| Compound | Space group | Case | Functional | Ionization potential (IP) [eV] |
|---|---|---|---|---|
| LaAgTeS(010) | No. 14 | from the bulk band edges | ML-HSE06 | 5.1 |
| RbCrO3Br(10-2) | No. 14 | from the bulk band edges | ML-HSE06 | 8.1 |